Q: What does ML-r²SCAN give for Si₀.₆₂Al₀.₃₈O₁.₀₄N₀.₅₁ glass (remark: a learned potential made the glass)?
A: The energy of formation is -2.29 eV atom⁻¹.

Q: What does ML-r²SCAN give for amorphous Si56Al38Ti6 oxynitride with 26% N (remark: a learned potential made the glass)?
A: The energy of formation is -2.44 eV atom⁻¹.

Q: What does ML-r²SCAN+D3 give for Sb₃₉Se₂₉S₂₄Ga₈ glass (remark: a learned potential made the glass)?
A: The energy of formation is -0.26 eV atom⁻¹.

Task: estimate the ML-r²SCAN+D3 result for Te₇₇Si₂₃ glass (remark: a learned potential made the glass).
Answer: energy of formation 0.05 eV atom⁻¹

Task: estimate the ML-r²SCAN result for amorphous Ta54Sc46 oxynitride with 28% N (remark: a learned potential made the glass).
Answer: energy of formation -2.53 eV atom⁻¹

Task: estimate the ML-r²SCAN result for Si₀.₅₆La₀.₄₄O₁.₆₅N₀.₀₉ glass (remark: a learned potential made the glass).
Answer: energy of formation -3.21 eV atom⁻¹

Q: What does ML-r²SCAN give for amorphous Mg42Si40Sc18 oxide (remark: a learned potential made the glass)?
A: The energy of formation is -3.07 eV atom⁻¹.

Q: What does ML-r²SCAN give for amorphous Ti77Ta16S7 oxide (remark: a learned potential made the glass)?
A: The energy of formation is -2.68 eV atom⁻¹.

Q: What does ML-r²SCAN give for Sc₀.₅₄Te₀.₄₆O₁.₁₉N₀.₃₆ glass (remark: a learned potential made the glass)?
A: The energy of formation is -2.08 eV atom⁻¹.

Q: What does ML-r²SCAN give for amorphous Ti52Sr28Si20 oxide (remark: a learned potential made the glass)?
A: The energy of formation is -3.13 eV atom⁻¹.

Q: What does ML-r²SCAN+D3 give for Ga₃₃Ge₃₂Te₂₆Sb₉ glass (remark: a learned potential made the glass)?
A: The energy of formation is -0.12 eV atom⁻¹.

Task: estimate the ML-r²SCAN result for amorphous As63Ti37 oxynitride with 5% N (remark: a learned potential made the glass).
Answer: energy of formation -2.19 eV atom⁻¹

Task: estimate the ML-r²SCAN result for amorphous Si53Al41La6 oxynitride with 9% N (remark: a learned potential made the glass).
Answer: energy of formation -2.85 eV atom⁻¹

Q: What does ML-r²SCAN+D3 give for Se₆₇Sb₁₅Ga₁₂Ge₆ glass (remark: a learned potential made the glass)?
A: The energy of formation is -0.26 eV atom⁻¹.

Task: estimate the ML-r²SCAN result for La₀.₆₁Si₀.₃₉O₁.₂₃N₀.₃₁ glass (remark: a learned potential made the glass).
Answer: energy of formation -3.02 eV atom⁻¹

Q: What does ML-r²SCAN give for amorphous Ga62Y38 oxynitride with 30% N (remark: a learned potential made the glass)?
A: The energy of formation is -2.23 eV atom⁻¹.

Q: What does ML-r²SCAN give for amorphous As87Y13 oxynitride with 10% N (remark: a learned potential made the glass)?
A: The energy of formation is -1.92 eV atom⁻¹.

Q: What does ML-r²SCAN give for amorphous Sb71Ta19Al10 oxynitride with 38% N (remark: a learned potential made the glass)?
A: The energy of formation is -1.45 eV atom⁻¹.

Task: estimate the ML-r²SCAN result for Al₀.₄₃Si₀.₄Sr₀.₁₇O₁.₄₇N₀.₀₉ glass (remark: a learned potential made the glass).
Answer: energy of formation -2.98 eV atom⁻¹

Task: estimate the ML-r²SCAN+D3 result for Te₄₄Ge₃₈As₁₈ glass (remark: a learned potential made the glass).
Answer: energy of formation 0.07 eV atom⁻¹

Q: What does ML-r²SCAN give for amorphous Se76La21Al3 oxynitride with 31% N (remark: a learned potential made the glass)?
A: The energy of formation is -1.56 eV atom⁻¹.

Q: What does ML-r²SCAN give for amorphous Al44Ta32Si24 oxide (remark: a learned potential made the glass)?
A: The energy of formation is -3.00 eV atom⁻¹.

Task: estimate the ML-r²SCAN result for Si₀.₉Ti₀.₀₇La₀.₀₃O₁.₇N₀.₁₉ glass (remark: a learned potential made the glass).
Answer: energy of formation -2.73 eV atom⁻¹

Q: What does ML-r²SCAN+D3 give for Sb₇₀Ta₁₅As₁₅ glass (remark: a learned potential made the glass)?
A: The energy of formation is -0.28 eV atom⁻¹.

Task: estimate the ML-r²SCAN+D3 result for S₅₃Ge₃₂Ga₁₅ glass (remark: a learned potential made the glass).
Answer: energy of formation -0.34 eV atom⁻¹

Task: estimate the ML-r²SCAN result for amorphous Si59La21Ti11N9 oxide (remark: a learned potential made the glass).
Answer: energy of formation -3.04 eV atom⁻¹

Task: estimate the ML-r²SCAN+D3 result for Te₆₂Ge₂₂Si₁₆ glass (remark: a learned potential made the glass).
Answer: energy of formation 0.04 eV atom⁻¹

Task: estimate the ML-r²SCAN result for amorphous As83Sr17 oxynitride with 7% N (remark: a learned potential made the glass).
Answer: energy of formation -1.95 eV atom⁻¹

Q: What does ML-r²SCAN give for Si₀.₈₉Al₀.₁₁O₁.₇₅N₀.₁₃ glass (remark: a learned potential made the glass)?
A: The energy of formation is -2.76 eV atom⁻¹.

Task: estimate the ML-r²SCAN result for amorphous Ge98Nb2 oxide (remark: a learned potential made the glass).
Answer: energy of formation -2.11 eV atom⁻¹

Q: What does ML-r²SCAN give for amorphous Sr56Sb22Al22 oxide (remark: a learned potential made the glass)?
A: The energy of formation is -2.84 eV atom⁻¹.

Task: estimate the ML-r²SCAN result for SiO₂-Y₂O₃ glass (molar ratio 97.4:2.6) (remark: a learned potential made the glass).
Answer: energy of formation -2.95 eV atom⁻¹